Surrogate-model predictions

estimated r²SCAN+rVV10 gives BiOF(001) covered by Sr3P4(010) an interface separation energy of 0.66 J/m2.